These notes report only estimates from a machine-learned model of what the named methods would give, not calculations or measurements. Some random noise has been added.

The ML-estimated r²SCAN+rVV10 result for the work of separation (relaxed separated slabs minus the joined interface, per unit area, with the impurity on its preferred side) of B-terminated CuAl2-structured W2B (001) coated with Zn (0001), with carbon impurities at 9.7e14 cm⁻² at the boundary (remark: this method has passed no lab check, and failed one on pairs that react) is 1.33 J/m².
Density functional theory with ML-estimated DFT-HSE06 puts the binding energy (positive if they attract) (between neutral defects) for C on Si's site next to In on Si's site in diamond cubic Si (Fd-3m) at 0.8 eV.
Using ML-estimated DFT-HSE06, we find that the trap binding energy (last interstitial only, all species neutral, positive if trapped) for the Li_i defect added to a single In3V defect in Ge is 0.6 eV.
If you need the dopant segregation energy for the W (bcc)/Si (111) heterointerface hosting the Ti_i defect (remark: an idealized interface), ML-estimated DFT-r2SCAN gives about -1.6 eV.
This section concerns the Al3Sc (111)/B-terminated aluminium diboride-structured HfB2 (0001) junction incorporating 4.5 oxygen atoms per square nanometre (remark: this method has passed no lab check, and failed one on pairs that react), whose relaxed work of adhesion in ML-estimated r²SCAN+rVV10 is 2.49 J/m².
